Estimates from a network trained on simulations for materials that may not exist (not first-principles results).

We ran an ML model of the study of adsorption in HSE06 (starting from r²SCAN+rVV10's structures) on a (10-12)-oriented trigonal Sc2HfAg3 surface in P-3m1 and found that its Ead of S using HSE06 is -3.50 eV.

When the (211) surface of Fe2B in I4/mcm is calculated with ML-RPBE, the RPBE adsorption energy of H is -0.53 eV.

We ran ML-RPBE on a (010)-oriented orthorhombic ScMoRh6B4 surface in Pmmm and found that its RPBE adsorption energy of N is -0.80 eV.

We ran ML-BEEF-vdW, on RPBE's structures on a (010)-oriented orthorhombic Ti3MoGa4 surface in Pmn2_1 and found that its energy of adsorption Ead of hydrogen at the BEEF-vdW level is -0.28 eV.

When a (111)-oriented orthorhombic HfCl3 surface in Fddd is calculated with ML-RPBE, the RPBE Ead(CO) is -0.33 eV.

When a (0001)-oriented rhombohedral AgSb2Te4 surface in R-3m is calculated with ML-RPBE, the RPBE Ead(CO) is 0.02 eV.

When a (110)-oriented cubic CaLa3H8 surface in Pm-3m is calculated with ML-RPBE, the RPBE Ead(CO) is -0.97 eV.

When a (112)-oriented tetragonal Mg8TiMn2Al surface in P4/mmm is calculated with an ML model of the study of adsorption in HSE06+D4 (starting from r²SCAN's structures), the adsorption energy E_ads of CO calculated using HSE06 with the D4 dispersion correction is -1.86 eV.

We ran an ML model of the study of adsorption in HSE06 (starting from r²SCAN's structures) on a (116)-oriented tetragonal HfIr2 surface in I4_1/amd and found that its Ead of H using HSE06 is -1.00 eV.

When a (001)-oriented monoclinic Ga3Bi2Se2 surface in C2/m is calculated with an ML model of the study of adsorption in HSE06 (starting from r²SCAN's structures), the HSE06 adsorption energy of CO is -0.10 eV.

We ran ML-RPBE on a (001)-oriented monoclinic WAs2Te2O10 surface in C2/c and found that its RPBE adsorption energy of H is 0.63 eV.

When the (0001) surface of AlTc2 in P63/mmc is calculated with ML-RPBE, the RPBE adsorption energy of O is -0.58 eV.

We ran an ML model of the study of adsorption in HSE06+D4 (starting from r²SCAN's structures) on a (10-14)-oriented rhombohedral ZrTaC2 surface in R-3m and found that its E_ads(S) from HSE06+D4 is -1.14 eV.

We ran ML-DFT (r2SCAN) on the (0001) surface of Ba12Ca5Au25O8 in P-3m1 and found that its energy of adsorption of OH (r²SCAN meta-GGA) is -0.32 eV.

When a (11-20)-oriented hexagonal PrInO3 surface in P6_3cm is calculated with an ML model of the study of adsorption in HSE06 (starting from r²SCAN's structures), the Ead of H using HSE06 is 0.00 eV.

When a (100)-oriented cubic Ni24Pt5 surface in I-43m is calculated with ML-RPBE, the RPBE adsorption energy of C is 2.03 eV.

When a (001)-oriented tetragonal Li3Gd3Cu6Bi4P2 surface in P4mm is calculated with an ML model of the study of adsorption in HSE06+D4 (starting from r²SCAN's structures), the E_ads(F) from HSE06+D4 is -1.78 eV.

When a (0001)-oriented trigonal Ca2YInNi2Sn3 surface in P-3m1 is calculated with ML-DFT (r2SCAN), the energy of adsorption of CO (r²SCAN meta-GGA) is -1.33 eV.

When a (010)-oriented B33 ZrPd surface is calculated with ML-BEEF-vdW, on RPBE's structures, the energy of adsorption Ead of nitrogen at the BEEF-vdW level is -1.65 eV.

When a (20-1)-oriented monoclinic Li2HfS3 surface in C2/m is calculated with ML-RPBE, the RPBE adsorption energy of H is 1.35 eV.

We ran ML-DFT (r2SCAN) on a (110)-oriented tetragonal Ni3CuRe4 surface in P4/mmm and found that its energy of hydrogen adsorption with the regularized-restored SCAN (r²SCAN) functional is -0.82 eV.

We ran ML-DFT (r2SCAN) on a (30-31)-oriented hexagonal OsTc3N2 surface in P-6m2 and found that its energy of hydrogen adsorption with the regularized-restored SCAN (r²SCAN) functional is -0.91 eV.

We ran ML-RPBE on a (110)-oriented monoclinic YMnFe surface in C2/m and found that its RPBE adsorption energy of N is -1.86 eV.

We ran ML-RPBE on a (100)-oriented monoclinic Mg3Mn6CuO16 surface in C2/m and found that its RPBE Ead(CO) is -0.35 eV.

When a (20-1)-oriented monoclinic PCu2 surface in C2/m is calculated with ML-RPBE, the RPBE Ead(HCOO) is -0.54 eV.

We ran an ML model of the study of adsorption in HSE06+D4 (starting from r²SCAN's structures) on the (01-12) surface of Li3V6Zn3O17 in R3 and found that its adsorption energy E_ads of H2O calculated using HSE06 with the D4 dispersion correction is -0.95 eV.

We ran ML-RPBE on the (011) surface of Be4PPdRh6 in P-1 and found that its RPBE adsorption energy of H is -0.39 eV.

We ran ML-RPBE on a (110)-oriented cubic Ag3AsS4 surface in P-43m and found that its RPBE adsorption energy of H is 0.12 eV.

When a (201)-oriented monoclinic SrV3NSe4 surface in P2/m is calculated with ML-RPBE, the RPBE adsorption energy of O is -0.23 eV.

We ran ML-RPBE on a (11-22)-oriented trigonal BaZr5P6 surface in P-3m1 and found that its RPBE adsorption energy of H is -0.05 eV.

We ran ML-DFT (r2SCAN) on a (101)-oriented orthorhombic Ba2In6Se9S2 surface in Imm2 and found that its energy of hydrogen adsorption with the regularized-restored SCAN (r²SCAN) functional is 0.08 eV.

We ran ML-RPBE on a (331)-oriented cubic Ti2FePd surface in Fm-3m and found that its RPBE adsorption energy of O is -2.36 eV.